1. Ag3Zn3P2 (#6): ML-r²SCAN formation energy per atom -0.04 eV atom⁻¹